Neural-network predictions

Q: What does ML-r2SCAN+rVV10 give for Ca2MnTe3 in P-1 (remark: without LO-TO splitting)?
A: The ω$_{max}$(Γ) is 210 cm-1.

Q: What does ML-HSE06 hybrid DFT give for LaAcO$_{3}$ in P-42$_{1}$c (remark: without LO-TO splitting)?
A: The ω$_{max}$(Γ) is 513 cm-1.

Q: What does ML-r2SCAN+U give for MnFeTaO$_{6}$ in P4$_{2}$nm (remark: without LO-TO splitting)?
A: The ω$_{max}$(Γ) is 828 cm-1.

Q: What does ML-r2SCANh give for AcNbO$_{4}$ in Cmc2$_{1}$ (remark: without LO-TO splitting)?
A: The ω$_{max}$(Γ) is 839 cm-1.

Task: estimate the ML-r2SCAN meta-GGA result for FeV$_{2}$Se$_{4}$ in Cm (remark: without LO-TO splitting).
Answer: ω$_{max}$(Γ) 284 cm-1

Q: What does ML-r2SCAN meta-GGA give for MgScInS4 in Imma (remark: without LO-TO splitting)?
A: The ω$_{max}$(Γ) is 373 cm-1.

Q: What does ML-r2SCAN+rVV10 give for HgBe$_{7}$Te$_{8}$ in P1 (remark: without LO-TO splitting)?
A: The ω$_{max}$(Γ) is 531 cm-1.

Task: estimate the ML-r2SCANh result for ordered GaSb$_{0.125}$As$_{0.875}$ in F-43m (remark: without LO-TO splitting).
Answer: ω$_{max}$(Γ) 265 cm-1

Q: What does ML-r2SCAN+U give for GeNb$_{2}$O$_{7}$ in R-3 (remark: without LO-TO splitting)?
A: The ω$_{max}$(Γ) is 954 cm-1.

Q: What does ML-r2SCAN meta-GGA give for RbPb$_{2}$NF$_{2}$ in R3 (remark: without LO-TO splitting)?
A: The ω$_{max}$(Γ) is 529 cm-1.

Q: What does ML-r2SCAN meta-GGA give for Ca$_{3}$Ir$_{4}$Si$_{4}$ in I-43m (remark: without LO-TO splitting)?
A: The ω$_{max}$(Γ) is 481 cm-1.

Task: estimate the ML-r2SCAN meta-GGA result for ZrAuGa in P63/mmc (remark: without LO-TO splitting).
Answer: ω$_{max}$(Γ) 221 cm-1

Q: What does ML-r2SCAN meta-GGA give for ScCoBi in F-43m (remark: without LO-TO splitting)?
A: The ω$_{max}$(Γ) is 214 cm-1.

Task: estimate the ML-r2SCAN+rVV10 result for ordered CsMg$_{0.75}$Zn$_{0.25}$BiAs in I4/mmm (remark: without LO-TO splitting).
Answer: ω$_{max}$(Γ) 289 cm-1

Q: What does ML-r2SCAN meta-GGA give for CuMgVO4 in Cmcm (remark: without LO-TO splitting)?
A: The ω$_{max}$(Γ) is 857 cm-1.

Q: What does ML-r2SCAN meta-GGA give for Ba$_{5}$CuO$_{6}$ in C2/m (remark: without LO-TO splitting)?
A: The ω$_{max}$(Γ) is 469 cm-1.

Task: estimate the ML-r2SCAN meta-GGA result for Ba$_{3}$Ac$_{2}$GeSeO$_{10}$ in C2 (remark: without LO-TO splitting).
Answer: ω$_{max}$(Γ) 765 cm-1

Q: What does ML-r2SCAN meta-GGA give for ScB$_{7}$ in Imma (remark: without LO-TO splitting)?
A: The ω$_{max}$(Γ) is 1159 cm-1.

Task: estimate the ML-PBE0 result for Mg8Rh15AlO32 in R-3m (remark: without LO-TO splitting).
Answer: ω$_{max}$(Γ) 667 cm-1

Q: What does ML-r2SCAN+rVV10 give for Ca$_{4}$Ge$_{7}$TeAsN$_{9}$ in R3 (remark: without LO-TO splitting)?
A: The ω$_{max}$(Γ) is 803 cm-1.

Task: estimate the ML-r2SCAN meta-GGA result for Y$_{4}$Sc$_{2}$Mo$_{3}$O$_{17}$ in P2$_{1}$3 (remark: without LO-TO splitting).
Answer: ω$_{max}$(Γ) 867 cm-1

Q: What does ML-PBE0 give for ordered Ba$_{0.5}$Ca$_{0.5}$Yb$_{2}$O$_{4}$ in Pmc2$_{1}$ (remark: without LO-TO splitting)?
A: The ω$_{max}$(Γ) is 612 cm-1.

Q: What does ML-r2SCAN+rVV10 give for Li3CaThTiMoS8 in P1 (remark: without LO-TO splitting)?
A: The ω$_{max}$(Γ) is 409 cm-1.

Task: estimate the ML-r2SCAN meta-GGA result for SbO(PO$_{4}$) in P2$_{1}$2$_{1}$2$_{1}$ (remark: without LO-TO splitting).
Answer: ω$_{max}$(Γ) 1153 cm-1

Task: estimate the ML-r2SCAN+U result for Sr2VO4 in I4/mmm (remark: without LO-TO splitting).
Answer: ω$_{max}$(Γ) 601 cm-1

Task: estimate the ML-r2SCAN meta-GGA result for YNi$_{3}$B in Imma (remark: without LO-TO splitting).
Answer: ω$_{max}$(Γ) 656 cm-1

Task: estimate the ML-r2SCAN meta-GGA result for YBiMg$_{2}$O$_{6}$ in R3 (remark: without LO-TO splitting).
Answer: ω$_{max}$(Γ) 628 cm-1

Task: estimate the ML-r2SCAN meta-GGA result for Ba2Nb2O7 in P21 (remark: without LO-TO splitting).
Answer: ω$_{max}$(Γ) 860 cm-1

Task: estimate the ML-r2SCAN meta-GGA result for LaSb$_{3}$S$_{6}$ in P2$_{1}$/m (remark: without LO-TO splitting).
Answer: ω$_{max}$(Γ) 334 cm-1

Q: What does ML-r2SCAN+U give for MnPt2O4 in I41/amd (remark: without LO-TO splitting)?
A: The ω$_{max}$(Γ) is 654 cm-1.

Q: What does ML-r2SCAN+rVV10 give for Bi4Te5S in Cm (remark: without LO-TO splitting)?
A: The ω$_{max}$(Γ) is 206 cm-1.

Task: estimate the ML-r2SCAN+rVV10 result for Ag$_{3}$TaSe$_{4}$ in P-43m (remark: without LO-TO splitting).
Answer: ω$_{max}$(Γ) 253 cm-1